Rough figures, taken from calculations and perturbed at random.

Here the barrier height ΦBp for monolayer MoS2 on a TaN(110) electrode (remark: this method failed a lab check: a barrier's change between two contacts, against spectra) is given by approximate r2SCAN+rVV10 with HSE06 band edges as about 1.41 eV.
For AuZr on amorphous ZrO2 (remark: a learned potential made the glass; doubtful), we find the approximate r2SCAN with HSE06 band edges barrier height ΦBp to be 4.2 eV.
If you need the barrier height ΦBp for the ScPd/c-BN(001) contact (remark: this method failed its lab check), approximate r2SCAN with HSE06 band edges gives about 1.88 eV.
At the approximate r2SCAN+rVV10 with HSE06 band edges level, the barrier height ΦBp for monolayer PtSe2 on a Pd(110) electrode (remark: this method failed a lab check: a barrier's change between two contacts, against spectra) is 0.66 eV.
For a system consisting of the tetragonal MnGa(001)/orthorhombic Sb2Se3(100) interface (remark: this method failed a lab check: a barrier's change between two metals on one substrate), the approximate r2SCAN+rVV10 with HSE06 band edges barrier height ΦBp is 0.36 eV.
This section concerns the Hf0.8Zr0.2O2–monolayer MoTe2 interface (remark: a learned potential made the glass; this method failed its lab check), whose valence band offset (hole barrier) in approximate r2SCAN with hybrid band edges is 2.45 eV.
If you need the barrier height ΦBp for the hexagonal Zr(0001)/cubic K2O(111) interface (remark: this method failed a lab check: a barrier's change between two metals on one substrate), approximate r2SCAN+rVV10 with HSE06 band edges gives 0.39 eV.
When monolayer ZrNCl on a Ru(10-10) electrode (remark: this method failed a lab check: a barrier's change between two contacts, against spectra) is treated with approximate r2SCAN+rVV10 with HSE06 band edges, the barrier height ΦBp is 3.13 eV.
